Machine-learning estimates, not calculations

ML-r²SCAN+rVV10 run on Pbam Y4C5(110) on Fm-3m HfC(100) finished: separation work = 1.73 J m⁻²
ML-r²SCAN+rVV10 run on I4/mmm HfH2(112) on Pm-3n V3Sb(100) finished: separation work = 3.53 J m⁻²
ML-r²SCAN+rVV10 run on Nb(111)/ScN(100) (remark: this method failed a lab check: work of separation) finished: separation work = 2.4 J m⁻²
ML-r²SCAN+rVV10 run on RuO₂(100)/V(110) finished: separation work = 6.3 J m⁻²
ML-r²SCAN+rVV10 run on Cu(110)/IrO₂(110) finished: separation work = 2.39 J m⁻²
ML-r²SCAN+rVV10 run on YSi(111)/hexagonal MoS₂(0001) (remark: this method failed a lab check: work of separation) finished: separation work = 0.69 J m⁻²
ML-r²SCAN+rVV10 run on Im-3m Ta(100) on Fm-3m ThN(110) finished: separation work = 2.89 J m⁻²
ML-r²SCAN+rVV10 run on Sn(110)/Mo₂B(211) finished: separation work = 2.68 J m⁻²
ML-r²SCAN+rVV10 run on SiO₂(100) [P4₁2₁2]/Mg₂Sn(110) finished: separation work = 2.82 J m⁻²
ML-r²SCAN+rVV10 run on Te₂O₅(001)/Ag₄SiO₄(110) finished: separation work = 0.84 J m⁻²
ML-r²SCAN+rVV10 run on Ni₃Se₂(101̄1)/KBr(100) (remark: this method failed a lab check: work of separation) finished: separation work = 0.28 J m⁻²
ML-r²SCAN+rVV10 run on Nb₃Pt(110)/Pd₇Se₄(010) finished: separation work = 4.36 J m⁻²
ML-r²SCAN+rVV10 run on Cmcm ScGe2(021) on Immm RbO(001) (remark: this method failed a lab check: work of separation) finished: separation work = 0.45 J m⁻²
ML-r²SCAN+rVV10 run on Pm-3m TmAu(110) on Fm-3m GeTe(100) (remark: this method failed a lab check: work of separation) finished: separation work = 1.69 J m⁻²
ML-r²SCAN+rVV10 run on Ag(111)/SrF₂(111) stack (remark: this method failed a lab check: a work of adhesion's change between two substrates) finished: ideal work of separation (W_sep) = 0.43 J m⁻²
ML-r²SCAN+rVV10 run on P-31m Ta2N(0001) on Fm-3m BaS(100) (remark: this method failed a lab check: work of separation) finished: separation work = 1.61 J m⁻²
ML-r²SCAN+rVV10 run on TmTl(100)/Ta₅N₆(0001) finished: separation work = 2.86 J m⁻²
ML-r²SCAN+rVV10 run on Pm-3m ThRh3(111) on Pm-3m ZrIr3(110) finished: separation work = 4.26 J m⁻²
ML-r²SCAN+rVV10 run on Y₄C₅(100)/SrMg₂N₂(0001) (remark: this method failed a lab check: work of separation) finished: separation work = 1.06 J m⁻²
ML-r²SCAN+rVV10 run on Y₂BiO₂(103)/ScS(100) finished: separation work = 0.99 J m⁻²
ML-r²SCAN+rVV10 run on Hf₂Te(001)/BaMg₂Bi₂(101̄1) (remark: this method failed a lab check: work of separation) finished: separation work = 0.65 J m⁻²
ML-r²SCAN+rVV10 run on cubic C(111)/InF₃(0001) finished: separation work = 0.8 J m⁻²
ML-r²SCAN+rVV10 run on Fm-3m CdO(100) on Pmn21 Cu3PSe4(010) finished: separation work = 0.55 J m⁻²
ML-r²SCAN+rVV10 run on NdZn(100)/Cu₃NbSe₄(100) (remark: this method failed a lab check: work of separation) finished: separation work = 1.97 J m⁻²